Machine-learning estimates, not calculations

With ML-HSE06 hybrid DFT, we obtain for a vacancy of Ge next to interstitial Be in diamond-cubic Ge [Fd-3m] (remark: shallow levels aren't counted) an ε(−/0) − E_v of 0.21 eV. With ML-predicted HSE06 hybrid DFT, we obtain for Mg on Sc's site next to a vacancy of O in cubic Sc2O3 [Ia-3] (remark: shallow levels aren't counted) an ε(0/+) − E_v of 3.92 eV.